Source of all values: a machine-learned model estimating the named method's output, not calculations or measurements. Some random noise has been added.

Method: estimated HSE06; property: association energy (energy released on pairing, with all species neutral); structure: a single Zr interstitial adjacent to a single Hf atom replacing Si in SiGe; value: 1.0 eV.
For the solute segregation energy (energy with the dopant at its preferred interface site less that with it in the semiconductor) for interstitial Li at the boundary between Si(001) and a film of HfIr3 (remark: an idealized interface), the estimated r2SCAN value is -0.8 eV.
For the Cu(001)-on-YOF(0001) (rhombohedral oxyfluoride structure) interface carrying Cr at 0.67 monolayer coverage (remark: not checked against measurements), estimated r2SCAN gives the relaxed work of separation as about 0.9 J/m2.
The table lists the estimated r2SCAN best-site segregation energy for substitutional Bi at the boundary between SiGe(001) and a film of VRh3 (relaxed from COD 1523066) (remark: an idealized interface) as about -1.22 eV.
Here the dopant segregation energy (best interface site relative to the semiconductor interior, negative if the interface is preferred) for an interface between Cd and Si(001) containing an interstitial Ag atom (remark: an idealized interface) is given by estimated r2SCAN as -2.4 eV.
Turning to S occupying one Si site at an interface site in the Mg (hcp)/Si(110) stack (remark: an idealized interface), the estimated r2SCAN segregation energy (energy change on moving the dopant from inside the semiconductor to its most stable interface site) amounts to about -2.67 eV.
Here the best-site segregation energy for N on a host lattice site at the interface of ScB2 on Si(001) (remark: an idealized interface) is given by estimated r2SCAN as -3.0 eV.
Result for the Cl_i defect at the interface of Ge(001) with an overlayer of TaPd3 (relaxed from COD 1523443) (remark: an idealized interface), estimated r2SCAN level, interfacial segregation energy: -2.4 eV.
We consider In(101) in contact with rock salt-type ZrC(001) across an interface containing a sheet density of 1.4e15 C atoms per cm² (remark: not checked against measurements), for which the estimated r2SCAN work of separation (relaxed, with the impurity staying on whichever surface gives the lower energy) is 0.7 J/m².
